In0.6875Ga0.3125As/In0.3125Ga0.6875As0.0625Sb0.9375 on GaSb(001)
functional: ML-HSE06 + spin-orbit coupling
remark: this method failed a lab check
electron barrier from In0.6875Ga0.3125As into In0.3125Ga0.6875As0.0625Sb0.9375: 0.70 eV

Cs2RbF3 (Pnma), F vacancy
functional: ML-r²SCAN with HSE06 band edges
remark: further charges may be stable
acceptor ionization energy (0/-1): 7.19 eV

amorphous Si47Cu30Ti13Ca10 oxide
functional: ML-r²SCAN
remark: a learned potential made the glass
ε(0): 8.3

Mn2CaAl6Sb6Te3 (R3)
functional: ML-r²SCAN+rVV10
modulus of rigidity: 23.0 GPa

Cs2BaAu4(301) surface (I-42d, #122)
functional: ML-r²SCAN
surface formation energy: 0.23 J/m²

KGaSe3 (P-1), N on Se's site
functional: ML-DD-RSH-CAM
remark: further charges may be stable
acceptor ionization energy (0/-1): 1.73 eV

La21Ce3Ga8CuRu7 (I4mm)
functional: ML-r²SCAN
formation enthalpy: -0.42 eV/atom

CaInGa (C2/m, #12), neutral Ca-site vacancy, Ca-rich
functional: ML-r²SCAN
formation energy: 2.00 eV

Hf0.5Ge0.5O1.22N0.52/4H-SiC
functional: ML-r²SCAN with hybrid band edges
remark: a learned potential made the glass; this method failed a lab check
electron barrier from 4H-SiC into Hf0.5Ge0.5O1.22N0.52: 0.28 eV

Zr4SiAs3 (P2/c, #13)
functional: ML-r²SCAN
ρ(300 K): 26.4 micro-ohm cm

ZrSiO4 (110) [I41/amd]/HfZrO4 (001) [P-1] [baddeleyite (001)] heterostructure
functional: ML-r²SCAN+rVV10 with HSE06 band edges
hole barrier from ZrSiO4 into HfZrO4: -0.68 eV

Sc2O (I41/amd)
functional: ML-r²SCAN
ρ(300 K): 52 micro-ohm cm